At the ML-DFT (r2SCAN) level, CsCu2VSe4 (space group Ama2) shows an ε(0) of 9.
At the ML-r2SCAN+rVV10 with HSE06 band edges level, P63/mmc Re(10-10) on Fm-3m SnF3(100) (remark: this method failed a lab check) shows a φ$_{Bn}$ of 1.3 eV.
At the ML-HSE06 + spin-orbit coupling level, the AlP$_{0.75}$Sb$_{0.25}$/InAs heterojunction, coherently strained to (001)-oriented GaSb (remark: this method failed a lab check) shows a conduction band discontinuity ΔE$_c$ (positive if higher in InAs) of -0.6 eV.
At the ML-hybrid DFT (HSE06) level, the (103) surface of CaMnSiS4 (space group I-4) (from the bulk band edges) shows a VBM depth below vacuum of 7.0 eV.
At the ML-DFT (r2SCAN) level, In in the Ta matrix (T = 600 K) shows a segregation free energy at grain boundaries (ΔF$_{seg}$) of -0.4 eV.
According to ML-DFT (r2SCAN), the CoPb/amorphous HfSiO$_4$ interface, with 7 interfacial O atoms per nm² (remark: a learned potential made the glass) has an unrelaxed work of adhesion of 1.3 J/m^2.
At the ML-r2SCAN+rVV10 with HSE06 band edges level, cubic GaAs(110) with a rhombohedral Ba$_3$Nb$_2$O$_8$(01$\bar{1}$2) overlayer shows a valence band discontinuity ΔE$_v$ (positive if higher in Ba$_3$Nb$_2$O$_8$) of -3.6 eV.
At the ML-r2SCAN+U level, C16H13N3O3 (space group R3) shows an estimated E$_g$ of 2.8 eV.